Neural-network predictions (not first-principles results):

* monoclinic FrSr2Mg2F9 in No. 5: ML-r2SCAN+U hole effective mass m_p* 11.4 m_0
* tetragonal BaCdW2O8 in No. 82: ML-r2SCAN+rVV10 predicted energy gap 4.28 eV
* amorphous ZrPScOx (Zr:P:Sc = 45:44:11): ML-r2SCAN+rVV10 (remark: a learned potential made the glass) tensile modulus 83 GPa
* Fe3Pt on GaAs(001): ML-r2SCAN with HSE06 band edges (remark: this method failed a lab check) n-SBH 0.65 eV
* orthorhombic BaSn3Sb4 in No. 62: ML-hybrid DFT (HSE06) predicted energy gap 0.25 eV
* rhombohedral CdInPSe in No. 160, Cd–In antisite pair, charge: 0: ML-r2SCAN+rVV10 defect formation energy E_form of a closely spaced antisite pair 0.52 eV
* CuGaAl2O5 in Pnma, Cu migration by the vacancy mechanism, charge: 1, path: the easiest: ML-HSE06 on a learned potential's paths diffusion barrier 1.01 eV
* hexagonal PtGa in No. 194, neutral Pt vacancy (V_Pt), platinum-rich environment: ML-DFT (r2SCAN) formation energy 1.66 eV
* cubic ordered CdTe0.25S0.75 in No. 215, (110) face: ML-DFT (r2SCAN) ionization energy 5.97 eV
* h-BN monolayer supported on Y(0001): ML-r2SCAN+rVV10 ideal work of separation (unrelaxed) 1.12 J/m^2
* Os in the Ni matrix (T = 850 K): ML-DFT (r2SCAN) grain-boundary segregation free energy ΔG_seg -0.15 eV
* SnGe3S6 in P21, S vacancy: ML-DD-RSH-CAM (remark: further charges may be stable) charge-state transition level (0/−) referenced to the VBM 1.99 eV
* δ-NbN(100) on BaAg5(10-10): ML-r2SCAN+rVV10 (remark: this method failed a lab check) work of separation (WoS) 1.35 J/m^2
* monoclinic Cs4VS5 in No. 12, substitutional P impurity at the S site (P_S): ML-r2SCAN with HSE06 band edges (remark: further charges may be stable) charge-state transition level (0/−) referenced to the VBM 1.42 eV
* triclinic GdInO3 in No. 2: ML-hybrid DFT (HSE06) predicted energy gap 3.75 eV
* trigonal NaBaAsTe3 in No. 147, (10-13) face, from the bulk band edges: ML-hybrid DFT (HSE06) ionization energy 5.08 eV